Predictions of a model fitted to DFT for possibly hypothetical materials

ML-DD-RSH-CAM with spin-orbit coupling gives GeSb2Se6 in C2/c a predicted band gap of 1.54 eV.
ML-HSE06 predicts that Tl2Cr10SiAs3Pb2 in P3m1 has a predicted band gap of 0.00 eV.
ML-HSE06+D3 predicts that Cr2S2IBr in Pmm2 has a predicted band gap of 1.22 eV.
ML-HSE06 predicts that Tl2Ir2Ru2O9 in C2/m has a predicted band gap of 0.15 eV.
ML-HSE06 gives Cu3TeS2 in Imm2 a predicted band gap of 0.00 eV.
ML-HSE06 gives LiGdGe2S6 in P-1 a predicted band gap of 2.97 eV.
ML-HSE06 gives PbBaUO6 in P312 a predicted band gap of 3.38 eV.
ML-GW (G0W0 from r²SCAN) gives K3SrB4SbO11 in Cm a predicted band gap of 6.80 eV.
ML-HSE06 predicts that Mg2Ga2Se5 in P-3m1 has a predicted band gap of 1.41 eV.
ML-HSE06 predicts that Mo2SiO4S2 in P-3m1 has a predicted band gap of 2.00 eV.
ML-HSE06 predicts that NaEuZrVO6 in R3m has a predicted band gap of 0.52 eV.
ML-HSE06 predicts that K2LaBiS4 in P-1 has a predicted band gap of 2.86 eV.
ML-HSE06 gives CaAlO(AsO4) in C2/c a predicted band gap of 4.92 eV.
ML-HSE06 gives SrMgSb2O7 in P21/c a predicted band gap of 3.80 eV.
ML-HSE06 predicts that Sm2EuV6W3O18 in I-43m (remark: 4f levels left out) has a predicted band gap of 0.82 eV.
ML-HSE06 predicts that ordered In2Ga2Ge0.5Si0.5Te4 in P-4 has a predicted band gap of 1.34 eV.